Tc6EuF12 (P1)
functional: ML-r2SCAN
separation of the two highest valence bands in the VBM spin channel: 0.042 eV

TiNiSr2O6 (Fm-3m)
functional: ML-r2SCAN+U
separation of the two highest valence bands in the VBM spin channel: 0.000 eV

CdCuCs2Cl6 (P4/nmm)
functional: ML-r2SCAN+U+rVV10
separation of the two highest valence bands in the VBM spin channel: 0.330 eV

WInMnO6 (P42nm)
functional: ML-r2SCAN+U
separation of the two highest valence bands in the VBM spin channel: 0.019 eV

BiV2O5 (P21/c)
functional: ML-r2SCAN+U
separation of the two highest valence bands in the VBM spin channel: 0.002 eV

double perovskite MnCoY2O6
functional: ML-r2SCAN+U
separation of the two highest valence bands in the VBM spin channel: 0.000 eV

Ba3SmCrS6 (R-3c)
functional: ML-r2SCAN+rVV10
separation of the two highest valence bands in the VBM spin channel: 0.000 eV

C19H11F2MnRu3 (P-1)
functional: ML-r2SCAN+rVV10
separation of the two highest valence bands in the VBM spin channel: 0.025 eV

Rb7BaSr4Eu4Bi8 (P-1)
functional: ML-r2SCAN+rVV10
separation of the two highest valence bands in the VBM spin channel: 0.000 eV

AgMn2CaP4O14 (P-1)
functional: ML-r2SCAN+U
separation of the two highest valence bands in the VBM spin channel: 0.055 eV

C7H14FeN4S2 (P21)
functional: ML-r2SCAN+rVV10
separation of the two highest valence bands in the VBM spin channel: 0.025 eV

MnAsO4 (Pnma)
functional: ML-r2SCAN+U
separation of the two highest valence bands in the VBM spin channel: 0.005 eV

Ba2GdNbS6 (I4/m)
functional: ML-r2SCAN
separation of the two highest valence bands in the VBM spin channel: 0.005 eV

MoMg2O4Cl (C2/m)
functional: ML-r2SCAN+U
separation of the two highest valence bands in the VBM spin channel: 0.343 eV

CoBaO3 (Cmcm)
functional: ML-r2SCAN+U
separation of the two highest valence bands in the VBM spin channel: 0.016 eV

SnCoMnF6 (P312)
functional: ML-r2SCAN+U
separation of the two highest valence bands in the VBM spin channel: 0.355 eV

ZrCrO4 (P1)
functional: ML-r2SCAN+U
separation of the two highest valence bands in the VBM spin channel: 0.038 eV

NiSr2Te3O12 (P1)
functional: ML-r2SCAN+U
separation of the two highest valence bands in the VBM spin channel: 0.189 eV

BaV(PO4)2 (P63/mmc)
functional: ML-r2SCAN+U
separation of the two highest valence bands in the VBM spin channel: 0.047 eV

TiCr2Ag3O6 (P-1)
functional: ML-r2SCAN+U
separation of the two highest valence bands in the VBM spin channel: 0.120 eV

CeC3N5 (P212121)
functional: ML-r2SCAN
separation of the two highest valence bands in the VBM spin channel: 0.000 eV

Pb2FeF6 (P21/c)
functional: ML-r2SCAN+U
separation of the two highest valence bands in the VBM spin channel: 0.173 eV

NpCaTl2Se4 (P2/m)
functional: ML-r2SCAN+rVV10
separation of the two highest valence bands in the VBM spin channel: 0.399 eV

ZnCuAg2PtF10 (I4/mcm)
functional: ML-r2SCAN
separation of the two highest valence bands in the VBM spin channel: 0.003 eV